All results below come from a machine-learned surrogate that estimates what the named method would give; none is a calculation or measurement. Some random noise has been added.

Here the pair stabilization energy (energy saved by combining two neutral defects into a neutral complex) for Si (Fd-3m) containing one Fe atom in an interstitial position and the Ti interstitial as nearest neighbours is given by surrogate HSE06 as 1.40 eV.
For the nearest-neighbour pair of Al substituting for Ge and Ag occupying one Si site in SiGe, ordered as zinc blende (the real alloy is random) (remark: all defects neutral), we find the surrogate HSE06 pair binding energy to be about 0.5 eV.
Based on surrogate HSE06, the attachment energy (one extra neutral interstitial joining a neutral cluster, positive if bound) for a single Pt interstitial held at the GaV cluster in silicon is estimated at about 4.60 eV.
We consider interstitial S with the Fe_Si substitutional defect as its nearest neighbour in SiGe (F-43m), for which the surrogate HSE06 pairing energy (isolated neutral defects minus neutral pair, positive if bound) is 1.28 eV.
Modelling silicon with Au at a site normally held by Si sitting right next to Ag at a site normally held by Si (remark: all defects neutral) with surrogate HSE06, one finds that the defect-pair binding energy is about 0.99 eV.
For the capture energy (drop in energy on adding one neutral interstitial to the neutral cluster) for Ge containing a single Na interstitial attached to a complex of one vacancy and one Sn on adjoining lattice sites, the surrogate HSE06 value is 1.1 eV.
In the case of Ge with a single Te atom replacing Ge sitting right next to Pt on a host lattice site (remark: all defects neutral), the pair binding energy from surrogate HSE06 is 1.66 eV.
The surrogate HSE06 number for the total cluster binding energy of the dopant-decorated vacancy AlGa2V in germanium (remark: all defects neutral) is 1.9 eV.
For reference, the surrogate HSE06 stepwise interstitial binding energy for one B atom in an interstitial position bound to a monovacancy with two C substituted in its first shell in germanium (remark: all defects neutral) is about 5.72 eV.
With the surrogate HSE06 functional, the stepwise interstitial binding energy for interstitial Ni attached to the vacancy-dopant cluster N2V in Si (remark: all defects neutral) works out to 1.8 eV.
The surrogate HSE06 result for the defect-pair binding energy of a pair of adjacent defects in Si (Fd-3m) comprising interstitial Na and the Br_Si substitutional defect (remark: all defects neutral) is 1.4 eV.
The defect-pair binding energy (all species neutral, positive for attraction) that surrogate HSE06 assigns to C on the Si sublattice and Zr substituting for Si on neighbouring sites in SiGe, ordered as zinc blende (the real alloy is random) is 0.36 eV.
The surrogate HSE06 number for the defect-pair binding energy of the vanadium interstitial paired with a single W interstitial at nearest-neighbour distance in SiGe, ordered as zinc blende (the real alloy is random) (remark: all defects neutral) is 0.40 eV.
Using surrogate HSE06, we find that the association energy (energy released on pairing, with all species neutral) for the nearest-neighbour configuration of Ni occupying one Ge site and Ta occupying one Ge site in SiGe (F-43m) is about 1.64 eV.
Q: What is the surrogate HSE06 binding energy (cost of moving the two defects far apart, all species neutral) for the first-neighbour pair formed by Zn occupying one Ge site and substitutional Mg in Ge (Fd-3m)? A: about 0.85 eV.
Method: surrogate HSE06; property: trapping energy (energy released when the neutral cluster binds one more neutral interstitial); structure: an interstitial Ta atom added to the vacancy-dopant cluster Sb3V in germanium; value: about 2.0 eV.
Turning to an extra B atom between lattice sites and Ta on the Si sublattice side by side in Si, the surrogate HSE06 defect binding energy (pair and separate parts all uncharged, positive means bound) amounts to about 1.91 eV.
